NbLi₃Te₄ (P4̄3m, no. 215) | ML-r2SCAN+rVV10 | bulk modulus K: 10.4 GPa
Zn6RuO8 (Fm-3m) | ML-DFT (r2SCAN) | bulk modulus K: 172 GPa
Bi₂O₂F₆ (P2₁/c, no. 14) | ML-DFT (r2SCAN) | bulk modulus K: 21.4 GPa
GaTa₄GdO₁₃ (P2₁, no. 4) | ML-DFT (r2SCAN) | bulk modulus K: 168 GPa